We used a machine-learned model to estimate what the named method would give for every value below; these are not calculations or measurements. Some random noise has been added.

For the nearest-neighbour pair of interstitial Al and a single Mn atom replacing Ti in TiO2 (I41/amd), the pair stabilization energy (energy saved by combining two neutral defects into a neutral complex) expected from ML-HSE06 is 3.52 eV.
The table lists the ML-HSE06 pair binding strength (energy by which the neutral pair lies below its separate neutral constituents) for a complex of Sb substituting for La and the Sc_La substitutional defect at nearest-neighbour separation in hexagonal La2O3 as 0.8 eV.
The ML-HSE06 data give the defect-pair binding energy (all species neutral, positive for attraction) for monolayer WS2 containing the Na adatom and the Ag-on-W substitution as nearest neighbours as 2.0 eV.
Going by ML-HSE06, the binding energy (separated minus paired, all defects neutral) for an extra Ni atom between lattice sites as a nearest neighbour of Se substituting for O in Al2O3 (R-3c) should be about 0.5 eV.
With the ML-HSE06 functional, the pairing energy (isolated neutral defects minus neutral pair, positive if bound) for one Cu atom in place of a host Ge atom directly beside the Ni interstitial in rutile GeO2 works out to about 4.34 eV.
ML-HSE06 | the 1NN complex of one O atom in place of a host Se atom with interstitial Hf in zinc-blende ZnSe | neutral-pair binding energy (positive when the pair is more stable than its separate neutral parts) | 1.7 eV
For N on the O sublattice and Cu at an interstitial site side by side in Y2O3 (Ia-3), the neutral complex binding energy expected from ML-HSE06 is 4.45 eV.
Note that the ML-HSE06 binding energy (separated minus paired, all defects neutral) for substitutional P on the Si site with an interstitial N atom as its nearest neighbour in SiC (F-43m) is 1.2 eV.
The ML-HSE06 prediction for the defect-defect binding energy of monolayer MoTe2 containing one Ni atom adsorbed on the sheet and the P_Mo substitutional defect as nearest neighbours (remark: all defects neutral) is about 2.5 eV.
Entry for Au substituting for Sn immediately neighbouring an extra S atom between lattice sites in SnO (P4/nmm): ML-HSE06 defect binding energy (pair and separate parts all uncharged, positive means bound) = 0.6 eV.
Property: defect-pair binding energy (all species neutral, positive for attraction); system: the nearest-neighbour pair of an empty W lattice site and a single Ba atom replacing W in bulk 2H-WSe2; ML-HSE06 value: about 1.3 eV.
